tetragonal Pt₈La₃Sr (P4̄m2); ML-r²SCAN+rVV10; bulk modulus B 143 GPa
Pt(001) on LaAlO3(11−20) (rhombohedral perovskite structure); ML-r²SCAN+rVV10 (remark: this method failed a lab check); work of separation W_sep 1.5 J m⁻²
AgMg4(AsO4)3 (I-42d); ML-r²SCAN; hole effective mass 11 m_0
a-Ta₂O₅ in contact with Ge₇Sn; ML-r²SCAN with hybrid band edges (remark: a learned potential made the glass; this method failed a lab check); electron injection barrier 2.0 eV
hexagonal Cr₃NaTe₃ (P6₃/m); ML-r²SCAN; isotope-pure κph at T = 300 K, averaged over directions (BTE, r2SCAN) 1.2 W m⁻¹ K⁻¹
triclinic CrWTa₄ (P1̄); ML-r²SCAN; bulk modulus B 215 GPa
Y3Si12BiO32 (C2/c), O vacancy; ML-r²SCAN with HSE06 band edges (remark: further charges may be stable); transition level ε(0/-1) measured from the VBM 3.2 eV
MgSe/In0.625Ga0.375As on InP(001); ML-HSE06 with spin–orbit coupling (remark: this method failed a lab check); electron barrier from MgSe into In₀.₆₂₅Ga₀.₃₇₅As -1.1 eV